# Properties predicted by machine learning for real and hypothetical materials

crystal & space group & case & functional & remark & result \\
\hline
strontium mercury bismuth telluride Sr$_{7}$Hg$_{7}$Bi$_{2}$Te$_{17}$ & P3m1 & - & ML-HSE06 & - & electronic dielectric constant 9.3 \\
ordered BaPd$_{3}$In$_{0.5}$Ga$_{0.5}$ & R-3 & paired Pd-on-Ga and Ga-on-Pd antisites, charge: 0 & ML-r²SCAN & - & site-exchange energy for two neighboring atoms 1.14 eV \\
intermetallic Au$_{12}$Ir$_{3}$Zn & P4/mmm & - & ML-HSE06 & - & estimated electronic band gap 0.00 eV \\
amorphous Ge32Sb18Te50 & - & - & ML-r2SCAN+rVV10 & a learned potential made the glass & density (d) 5.67 g/cc \\
copper tungsten oxide Cu$_{2}$WO$_{4}$ & P-1 & Nb incorporated on the W sublattice & ML-DD-RSH-CAM & further charges may be stable & acceptor ionization energy (0/−) 1.71 eV \\
Au8GeS6 & I222 & (010) surface & ML-RPBE & - & CO adsorption energy (RPBE) -0.31 eV \\
Au$_{2}$CSe & Amm2 & - & ML-HSE06 & - & estimated electronic band gap 0.00 eV \\
largely disordered LaMg/a-SiO$_{2}$ stack & - & - & ML-r²SCAN & a learned potential made the glass & work of separation with slabs frozen at the interface geometry 2.89 J m-2 \\
intermetallic La$_{4}$PtSn$_{8}$ & Pmm2 & - & ML-r²SCAN & - & ΔE$_{f}$ -0.78 eV/atom \\
KSbTe$_{2}$ & Fd-3m & N incorporated on the Te sublattice & ML-HSE06 & further charges may be stable & acceptor ionization energy (0/−) 0.15 eV \\
GaTaO4 & P2/c & Fe on Ta's site, in the growth that favours it most & ML-r2SCAN with HSE06 band edges & further charges may be stable & defect formation energy E^f for a mid-gap Fermi level 1.18 eV \\
calcium nickel oxide CaNiO$_{3}$ & P2$_{1}$2$_{1}$2$_{1}$ & - & ML-r2SCAN+U & - & modulus of rigidity (G) 61 GPa \\
Se$_{7}$H$_{11}$BrOS & P-1 & - & ML-HSE06 & - & estimated electronic band gap 2.53 eV \\
ordered Ca$_{0.75}$Sr$_{2.25}$AlO$_{4}$F & P422 & - & ML-r²SCAN & - & effective hole mass 1.97 m_e \\
InSbSe & Pm & As incorporated on the Se sublattice & ML-r2SCAN+rVV10 with HSE06 band edges & further charges may be stable & acceptor ionization energy (0/−) 0.18 eV \\
Ba$_{5}$Ga$_{4}$Cu$_{2}$Bi$_{8}$Sb & P4mm & - & ML-r²SCAN & - & modulus of rigidity (G) 19.3 GPa \\